{"compound": "Fr₃RbBr₃ClF₁₆", "space_group": "C2/c", "method": "ML-r²SCAN", "effective mass of a hole (m*_h) [m0]": 23}